Approximate values from a learned model for possibly hypothetical materials (not calculations)

We ran ML-r²SCAN+U on GeInNiO<sub>6</sub>Sc [P2<sub>1</sub>/c, #14] and found that its magnetisation μ<sub>0M</sub> is 0.00 T.